Predictions of a model fitted to DFT (not calculations):

Crystal	Space group	System	Theory	Remark	Result
Ba5P3F	P63/mcm	-	ML-hybrid DFT (HSE06)	-	predicted band gap 1.23 eV
TiMn3RuP4	Pnma, No. 62	-	ML-r2SCAN+rVV10	-	plasma frequency 1.81 eV
GdB2 in contact with AlSb(110)	-	-	ML-DFT (r2SCAN)	-	interface energy 0.58 J/m²
PdAu2	Immm, No. 71	(031) surface plane	ML-DFT (r2SCAN)	-	work function 5.25 eV
Zn30Ga2Ni2Ir3Rh3	P-3m1, No. 164	(01-11) surface plane	ML-DFT (r2SCAN)	-	adsorption energy of H2O by r2SCAN -0.56 eV
Hf2TaRu5B2	P4/mbm, No. 127	-	ML-DFT (r2SCAN)	-	bulk modulus 271 GPa
P63/mcm Hf5Al3N(10-10) on Pa-3 MgTe2(110)	-	-	ML-r2SCAN+rVV10 with HSE06 band edges	this method failed a lab check	electron barrier 0.57 eV
Na3Bi2ScTe6	C2/m, No. 12	-	ML-hybrid DFT (HSE06)	-	predicted band gap 1.94 eV